Estimates, from a fitted model

For each compound: ML-estimated volume per atom [Å³]; ML-estimated highest zone-centre phonon frequency [meV]; ML-estimated polycrystalline Young's modulus [GPa]; ML-estimated bulk modulus B [GPa]
CdH6C6NClO3 is 11.40 410 21.9 16
Pb5H10C4S18 is 18.63 300 26.9 23
Rb<sub>4</sub>Nb<sub>6</sub>S<sub>17</sub> is 24.8 57 42.1 30
Cs<sub>3</sub>SmW<sub>3</sub>O<sub>12</sub> is 18.41 120 58 47
NaHg<sub>3</sub> is 23.3 17 22.7 28
P<sub>3</sub>AsC is 19.07 130 52 27
Ni<sub>2</sub>Cr<sub>2</sub>GeS<sub>6</sub> is 16.70 51 96 66
NaSr<sub>3</sub>Sn<sub>2</sub>O<sub>9</sub> is 13.59 92 149 120
Sr<sub>4</sub>Ge<sub>3</sub>Br<sub>2</sub> is 29.7 27 56 38
NaIr<sub>2</sub> is 16.71 32 170 170
Sr<sub>3</sub>La<sub>4</sub>H<sub>12</sub>S<sub>3</sub> is 15.99 140 87 53
Sb2Se2.89S0.11 is 27.0 30 34.4 30
Ca<sub>5</sub>Ga<sub>2</sub>K<sub>6</sub> is 49.7 22 10.2 10
H<sub>3</sub>C<sub>6</sub>Se<sub>4</sub>ClO<sub>3</sub> is 15.88 380 15.5 11
SrCo<sub>2</sub>P<sub>2</sub>H<sub>4</sub>O<sub>10</sub> (space group P2<sub>1</sub>/m) is 10.09 310 96 72
CsTlP<sub>2</sub>O<sub>7</sub> is 15.97 150 57 40
Cu3Se5O is 18.94 60 51 64
K<sub>3</sub>Hf<sub>6</sub>ZnCl<sub>15</sub> is 25.3 44 42.2 31
Nd3CoC3 is 17.57 100 116 100
Cu2SbO4F is 11.71 100 131 110
Ca<sub>2</sub>Te<sub>7</sub>I<sub>6</sub> is 38.2 24 23.0 18
Rb<sub>2</sub>AlSiP<sub>5</sub>O<sub>17</sub> is 13.81 160 85 49
ZnFe<sub>1.76</sub>Ga<sub>0.24</sub>O<sub>4</sub> is 10.66 84 181 180
P3C4Ni9 is 10.13 94 184 200
KLiNbHO5 is 12.88 210 59 39
KAsPdSe<sub>2</sub> is 25.5 36 34.1 27
Rb<sub>3</sub>Hf<sub>2</sub>Ta<sub>5</sub>S<sub>18</sub> is 25.7 54 43.7 28
Ba<sub>2</sub>PdGe<sub>7</sub> is 23.2 29 79 58
Rb2CaSi2OsO7F2 is 14.89 130 89 66
Na<sub>0.92</sub>Li<sub>0.08</sub>C<sub>2</sub>O<sub>2</sub>Br<sub>5</sub>H<sub>2</sub> is 20.8 290 13.1 10
Ca3Ga2P4 is 22.4 46 89 60
Cs3Mo2 is 50.2 28 9.6 9